Estimated by a model fitted to DFT

cubic GaP, Al–C defect pair (Al_Ga–C_i) by ML-HSE06 → binding energy (positive if they attract) (between neutral defects) 0.37 eV
baddeleyite (O2Zr), Y–Li defect pair (Y_Zr–Li_i) by ML-predicted HSE06 → binding energy (positive if they attract) (Y_Zr(0) + Li_i(+1) → Y_Zr–Li_i(+1)) 0.16 eV
4H-CSi, Bi–C defect pair (Bi_Si–C_i) by estimated HSE06 → binding energy (positive if they attract) (Fermi level at the valence band's top) -1.19 eV
monoclinic HfO2 (P2_1/c, monoclinic), Li–W defect pair (Li_Hf–W_Hf) by ML-predicted HSE06 → binding energy (positive if they attract) (Li_Hf(0) + W_Hf(+2) → Li_Hf–W_Hf(+2)) 0.36 eV
sapphire (Al2O3), Lu–Zr defect pair (Lu_Al–Zr_Al) by surrogate HSE06 → binding energy (positive if they attract) (Lu_Al(+1) + Zr_Al(+1) → Lu_Al–Zr_Al(+2)) -0.12 eV
alpha-Ge, As–Mn defect pair (As_Ge–Mn_Ge) by ML-predicted HSE06 → binding energy (positive if they attract) (As_Ge(+1) + Mn_Ge(-1) → As_Ge–Mn_Ge(0)) 0.73 eV
diamond cubic Si, Li–Mn defect pair (Li_i–Mn_i) by ML-predicted HSE06 → binding energy (positive if they attract) (Li_i(+1) + Mn_i(+1) → Li_i–Mn_i(+2)) -0.04 eV
cubic C (Fd-3m, cubic), Cl–O defect pair (Cl_C–O_C) by estimated HSE06 → binding energy (positive if they attract) (Cl_C(0) + O_C(0) → Cl_C–O_C(0)) 6.05 eV
hexagonal La2O3 (P-3m1, trigonal), Cl–Be defect pair (Cl_O–Be_i) by ML-predicted HSE06 → binding energy (positive if they attract) (Fermi level at mid-gap) -0.07 eV
alpha-quartz O2Si, Sb–Cu defect pair (Sb_Si–Cu_i) by ML-HSE06 → binding energy (positive if they attract) (Sb_Si(-1) + Cu_i(+1) → Sb_Si–Cu_i(0)) 2.16 eV
orthorhombic N2OSi2 (Cmc2_1, orthorhombic), S–vacancy defect pair (S_O–V_N) by ML-HSE06 → binding energy (positive if they attract) (S_O(0) + v_N(-1) → S_O–v_N(-1)) 0.97 eV
wurtzite GaN (P63mc), Be on Ga's site next to interstitial H by estimated HSE06 → binding energy (positive if they attract) (between neutral defects) 4.43 eV
2H-Se2W (P6_3/mmc, hexagonal), Ag–Ga defect pair (Ag_W–Ga_W) by ML-estimated HSE06 → binding energy (positive if they attract) (Fermi level at the conduction band's bottom) -1.13 eV
h-BN (P63/mmc), Zn on B's site next to a vacancy of B by ML-estimated HSE06 → binding energy (positive if they attract) (between neutral defects) 3.06 eV
beta-N4Si3, As–Sn defect pair (As_Si–Sn_Si) by ML-estimated HSE06 → binding energy (positive if they attract) (between neutral defects) 0.14 eV
bixbyite In2O3, Si–Mn defect pair (Si_In–Mn_i) by estimated HSE06 → binding energy (positive if they attract) (Fermi level at the host's own trapped hole's level) -0.6 eV
B4 OZn, Al–La defect pair (Al_Zn–La_Zn) by ML-HSE06 → binding energy (positive if they attract) (Al_Zn(+1) + La_Zn(+1) → Al_Zn–La_Zn(+2)) -0.38 eV
zinc-blende AsGa, B–N defect pair (B_Ga–N_i) by ML-predicted HSE06 → binding energy (positive if they attract) (between neutral defects) 0.66 eV
monoclinic GaInO4Zn (P2/m, monoclinic), Be–Mn defect pair (Be_In–Mn_Ga), alloy in an ordered configuration by ML-predicted HSE06 → binding energy (positive if they attract) (Be_In(0) + Mn_Ga(+1) → Be_In–Mn_Ga(+1)) 0.53 eV
β-Ga2O3 (C2/m, monoclinic), I–H defect pair (I_O–H_i) by surrogate HSE06 → binding energy (positive if they attract) (I_O(+2) + H_i(+1) → I_O–H_i(+3)) -0.58 eV
monoclinic ordered Hf0.5Zr0.5O2 (Pc, monoclinic), In–Si defect pair (In_Zr–Si_Hf), alloy in an ordered configuration by ML-estimated HSE06 → binding energy (positive if they attract) (Fermi level at mid-gap) 0.33 eV